# Estimates from a network trained on simulations

[ML-DFT-r2SCAN] intermetallic V4CrCo (P4/mmm): resistivity at 300 K = 16.0 μΩ cm